# Predictions of a model fitted to DFT

- SrO–SiO2–Sc2O3 glass (56 mol% SrO, 34.1 mol% SiO2, 9.9 mol% Sc2O3): ML-DFT (r2SCAN) (remark: a learned potential made the glass) formation energy -3.28 eV/atom
- SrO–Al2O3–SiO2–TiO2 glass (49.4 mol% SrO, 17.6 mol% Al2O3, 22.4 mol% SiO2, 10.6 mol% TiO2): ML-DFT (r2SCAN) (remark: a learned potential made the glass) formation energy -3.20 eV/atom
- amorphous Ge21Si14As11Se54: ML-r²SCAN+D3 (remark: a learned potential made the glass) formation energy -0.20 eV/atom
- amorphous Si49Al23Mg15Y13 oxide: ML-DFT (r2SCAN) (remark: a learned potential made the glass) formation energy -3.09 eV/atom
- amorphous Si91Sc9 oxynitride with 9% N: ML-DFT (r2SCAN) (remark: a learned potential made the glass) formation energy -2.76 eV/atom
- Se44As31Ga13Te12 glass: ML-r²SCAN+D3 (remark: a learned potential made the glass) formation energy -0.16 eV/atom
- S50As39Ge11 glass: ML-r²SCAN+D3 (remark: a learned potential made the glass) formation energy -0.09 eV/atom
- amorphous Si86Sr14 oxynitride with 5% N: ML-DFT (r2SCAN) (remark: a learned potential made the glass) formation energy -2.85 eV/atom
- Si0.61Ta0.39O1.82N0.25 glass: ML-DFT (r2SCAN) (remark: a learned potential made the glass) formation energy -2.65 eV/atom
- GeO2-Sc2O3 glass (molar ratio 88.9:11.1): ML-DFT (r2SCAN) (remark: a learned potential made the glass) formation energy -2.34 eV/atom
- Sb53S33Se14 glass: ML-r²SCAN+D3 (remark: a learned potential made the glass) formation energy -0.12 eV/atom
- TiO2–Y2O3–SiO2 glass (63.7 mol% TiO2, 25 mol% Y2O3, 11.2 mol% SiO2): ML-DFT (r2SCAN) (remark: a learned potential made the glass) formation energy -3.25 eV/atom
- SiO2-La2O3-MgO glass (molar ratio 82.4:7:10.7): ML-DFT (r2SCAN) (remark: a learned potential made the glass) formation energy -3.02 eV/atom
- amorphous As71Y29 oxynitride with 10% N: ML-DFT (r2SCAN) (remark: a learned potential made the glass) formation energy -2.26 eV/atom
- amorphous Al46Mg29Ti14Si11 oxide: ML-DFT (r2SCAN) (remark: a learned potential made the glass) formation energy -3.05 eV/atom
- amorphous As86Sc14 oxynitride with 22% N: ML-DFT (r2SCAN) (remark: a learned potential made the glass) formation energy -1.70 eV/atom
- amorphous Al66As34 oxynitride with 15% N: ML-DFT (r2SCAN) (remark: a learned potential made the glass) formation energy -2.47 eV/atom
- SiO2-Al2O3 glass (molar ratio 99:1): ML-DFT (r2SCAN) (remark: a learned potential made the glass) formation energy -2.91 eV/atom
- amorphous Te72Sr28 oxide: ML-DFT (r2SCAN) (remark: a learned potential made the glass) formation energy -1.85 eV/atom
- Al2O3–Sc2O3–SiO2 glass (25.8 mol% Al2O3, 25.8 mol% Sc2O3, 48.5 mol% SiO2): ML-DFT (r2SCAN) (remark: a learned potential made the glass) formation energy -3.24 eV/atom
- amorphous Mg65Sb35 oxide: ML-DFT (r2SCAN) (remark: a learned potential made the glass) formation energy -2.44 eV/atom
- SiO2–Ta2O5–Al2O3 glass (59.2 mol% SiO2, 28.9 mol% Ta2O5, 12 mol% Al2O3): ML-DFT (r2SCAN) (remark: a learned potential made the glass) formation energy -2.95 eV/atom
- SiO2–Al2O3–Y2O3 glass (85.1 mol% SiO2, 7.5 mol% Al2O3, 7.5 mol% Y2O3): ML-DFT (r2SCAN) (remark: a learned potential made the glass) formation energy -3.05 eV/atom
- Te52Ge26Sb17Ga5 glass: ML-r²SCAN+D3 (remark: a learned potential made the glass) formation energy 0.01 eV/atom
- S50Ge35Si15 glass: ML-r²SCAN+D3 (remark: a learned potential made the glass) formation energy -0.29 eV/atom
- SiO2–Ta2O5–SrO glass (66.7 mol% SiO2, 11.1 mol% Ta2O5, 22.2 mol% SrO): ML-DFT (r2SCAN) (remark: a learned potential made the glass) formation energy -3.02 eV/atom
- Al0.48Si0.43Ti0.09O1.03N0.49 glass: ML-DFT (r2SCAN) (remark: a learned potential made the glass) formation energy -2.37 eV/atom
- amorphous Ga56Y37Mg7 oxynitride with 23% N: ML-DFT (r2SCAN) (remark: a learned potential made the glass) formation energy -2.38 eV/atom
- amorphous Os85La8Ta7 oxynitride with 22% N: ML-DFT (r2SCAN) (remark: a learned potential made the glass) formation energy -1.65 eV/atom
- Al2O3–SiO2–Y2O3 glass (30.1 mol% Al2O3, 49.6 mol% SiO2, 20.3 mol% Y2O3): ML-DFT (r2SCAN) (remark: a learned potential made the glass) formation energy -3.25 eV/atom
- Si0.7Sc0.11Al0.1Ti0.09O1.31N0.39 glass: ML-DFT (r2SCAN) (remark: a learned potential made the glass) formation energy -2.54 eV/atom
- amorphous Ge33S54Se13: ML-r²SCAN+D3 (remark: a learned potential made the glass) formation energy -0.25 eV/atom